Estimated by a model fitted to DFT

We ran ML-hybrid DFT (HSE06) on Ca on Hf's site next to Na on Hf's site in monoclinic HfO2 [P21/c] (remark: shallow levels aren't counted) and found that its (3-/-) thermodynamic transition level above the valence band edge is 1.55 eV.
When Mn on C's site next to P on Si's site in 4H-SiC [P63mc] is calculated with ML-predicted hybrid DFT (HSE06) (remark: shallow levels aren't counted), the (+/2+) thermodynamic transition level above the valence band edge is 0.92 eV.